AgO8Se2V [R-3] by ML-r²SCAN+U => bulk modulus B 45.6 GPa
V2W3Mo3 [Immm] by ML-DFT-r2SCAN => bulk modulus B 273 GPa
TiBiSb [Fmmm] by ML-DFT-r2SCAN => bulk modulus B 82 GPa
K4N6PtTa4 [P2/m] by ML-DFT-r2SCAN => bulk modulus B 84 GPa
BrPrS [Pnma] by ML-r²SCAN+rVV10 => bulk modulus B 56 GPa
Ge2O6Zr [Cm] by ML-DFT-r2SCAN => bulk modulus B 52 GPa
CrGaO8V2 [C2/m] by ML-r²SCAN+U => bulk modulus B 122 GPa
EuMg3(AlF4)8 [P-1] by ML-r²SCAN+rVV10 => bulk modulus B 59 GPa
Ag3Ca [R-3m] by ML-DFT-r2SCAN => bulk modulus B 64 GPa
K3Yb(BrO3)6 [P-1] by ML-DFT-r2SCAN => bulk modulus B 21.3 GPa
Sr2VS4 [P21/m] by ML-r²SCAN+rVV10 => bulk modulus B 40.9 GPa
AsBa2Ca2OSb [I4mm] by ML-r²SCAN+rVV10 => bulk modulus B 47.4 GPa